Estimated by a model fitted to DFT

The Fe–Sn complex (Fe_i–Sn_C) in 3C-SiC (F-43m, No. 216) was studied in ML-estimated hybrid DFT (HSE06), where its binding energy of the complex (> 0 is attractive) for (Sn_C–Fe_i)^{•} formed from Sn_C^{×} + Fe_i^{•} equals 0.35 eV. Within ML-estimated hybrid DFT (HSE06), the Ga–O complex (Ga_i–O_N) in α-GaN is found to have a binding energy of the complex (> 0 is attractive) for (O_N–Ga_i)^{•} formed from O_N^{•} + Ga_i^{•} + e⁻ of 0.4 eV. Ga on Zr's site next to W on Zr's site in monoclinic ZrO2 (P21/c) was studied in surrogate hybrid DFT (HSE06), where its binding energy of the complex (> 0 is attractive) for neutral pair from neutral constituents equals 3.14 eV. Within ML-estimated hybrid DFT (HSE06), the Zn–Si complex (Zn_Ge–Si_Ge) in diamond-cubic Ge (Fd-3m, No. 227) is found to have a binding energy of the complex (> 0 is attractive) for neutral pair from neutral constituents of -0.05 eV. Within estimated hybrid DFT (HSE06), the Nb–C complex (Nb_Hf–C_Hf) in monoclinic HfO2 (P21/c, No. 14) is found to have a binding energy of the complex (> 0 is attractive) for (C_Hf–Nb_Hf)^{•} formed from C_Hf^{×} + Nb_Hf^{•} of 0.59 eV. Within ML-predicted hybrid DFT (HSE06), the Sn–N complex (Sn_Al–N_O) in sapphire (Al2O3) is found to have a binding energy of the complex (> 0 is attractive) for E_F at the VBM of -1.3 eV. Ag on Si's site next to interstitial Co in diamond cubic Si (Fd-3m) was studied in ML-hybrid DFT (HSE06), where its binding energy of the complex (> 0 is attractive) for E_F at midgap equals 0.88 eV. The Cr–vacancy complex (Cr_i–V_Zn) in zinc-blende ZnSe was studied in ML-hybrid DFT (HSE06), where its binding energy of the complex (> 0 is attractive) for (V_Zn–Cr_i)^{••} formed from V_Zn^{×} + Cr_i^{••} equals 1.24 eV.